{"compound": "ML SnS2/Al (110) interface", "method": "ML-r2SCAN+rVV10 with HSE06 band edges", "remark": "this method failed a lab check", "ΦBn [eV]": 0.89}
{"compound": "cubic Se5Os8Ge3(100) slab", "space_group": "Pm-3m", "method": "ML-r²SCAN", "surface energy per unit area [J/m^2]": 0.76}
{"compound": "Hg0.5Zn0.0625Mg0.4375S0.4375Te0.5625/InP1−xSbx (x = 0.375) heterojunction, strained to GaSb (110)", "method": "ML-HSE06 + SOC", "remark": "this method failed a lab check", "ΔEv (first layer relative to the second layer) [eV]": -0.57}
{"compound": "TaAs (001) [I4_1md]/CaS (100) [Fm-3m] stack", "method": "ML-r2SCAN+rVV10 with HSE06 band edges", "remark": "this method failed a lab check", "ΦBn [eV]": 0.37}